Formula & Theory & Remark & Gate electrode EWF [eV] \\
\hline
W3Cd gate on Al2O3 & ML-r²SCAN & a learned potential made the glass; this method failed a lab check & 4.03 \\
crystalline Hf3NbC4 gate on SiO2 & ML-r²SCAN & a learned potential made the glass; this method failed a lab check & 4.02 \\
crystalline Zr3Mo gate on Al2O3 & ML-r²SCAN & a learned potential made the glass; this method failed a lab check & 3.63 \\
Pt3Si on amorphous Al2O3 with 7 O/nm² between them & ML-r²SCAN & a learned potential made the glass; this method failed a lab check & 6.08 \\
Nb3Be gate on HfSiO4, with 2 O/nm² at the interface & ML-r²SCAN & a learned potential made the glass; this method failed a lab check & 4.14 \\
crystalline MoRu gate on Al2O3 & ML-r²SCAN & a learned potential made the glass; this method failed a lab check & 4.44 \\
crystalline Ru3Hf on amorphous HfO2 with 7 O/nm² between them & ML-r²SCAN & a learned potential made the glass; this method failed a lab check & 4.69 \\
Hf3Be on amorphous ZrO2 with 4.5 O/nm² between them & ML-r²SCAN & a learned potential made the glass; this method failed a lab check & 3.58 \\
Cu3Ta gate on HfO2 & ML-r²SCAN & a learned potential made the glass; this method failed a lab check & 3.92 \\
In3Pd gate on ZrO2 & ML-r²SCAN & a learned potential made the glass; this method failed a lab check & 4.02 \\
Co3Fe on amorphous SiO2 & ML-r²SCAN & a learned potential made the glass; this method failed a lab check & 4.21 \\
largely disordered Zn3W gate on ZrO2 & ML-r²SCAN & a learned potential made the glass; this method failed a lab check & 3.89 \\